Task: estimate the ML-r2SCAN result for Ti4GaN2Bi (space group P-6m2, hexagonal).
Answer: ε″ (interband, 0.75 eV) 44.6

Q: What does ML-r2SCAN give for Ga6Ru5Mg (space group Immm, orthorhombic)?
A: The ε″ (interband, 0.75 eV) is 25.9.

Task: estimate the ML-r2SCAN result for Sr2HSi (space group P2_1/m, monoclinic).
Answer: ε″ (interband, 0.75 eV) 4.55

Q: What does ML-r2SCAN give for La2Pt4ZnGe3 (space group P-4m2)?
A: The ε″ (interband, 0.75 eV) is 44.2.

Task: estimate the ML-r2SCAN result for Pt5Ag6NbSr6F3 (space group Cmcm, orthorhombic).
Answer: ε″ (interband, 0.75 eV) 22.5

Q: What does ML-r2SCAN+rVV10 give for Sn8GeSe9 (space group I4/m)?
A: The ε″ (interband, 0.75 eV) is 14.7.

Task: estimate the ML-r2SCAN result for Ga5Ir2Fe (space group Cmme, orthorhombic).
Answer: ε″ (interband, 0.75 eV) 26.2

Task: estimate the ML-r2SCAN result for Al5PtNi4 (space group P4/mmm, tetragonal).
Answer: ε″ (interband, 0.75 eV) 10.9